Learned estimates of DFT results for known or invented materials (not calculations).

When hexagonal CsInO2 (space group P63/mmc) is calculated with ML-HSE, the ΔE_f is -1.45 eV/atom.